Estimated by a model fitted to DFT

| Compound | Space group | System | Method | Result |
|---|---|---|---|---|
| quartz (SiO2) | P3_221, #154 | pair made of a Sb-for-Si substitution and a Si monovacancy | surrogate HSE06 | complex binding energy for Fermi energy at mid-gap (energy cost of separating the pair) 3.25 eV |
| cubic diamond (C) | - | pair made of a substitutional Sn dopant and a substitutional Y dopant | surrogate HSE06 | complex binding energy for neutral pair from neutral constituents (energy cost of separating the pair) 1.79 eV |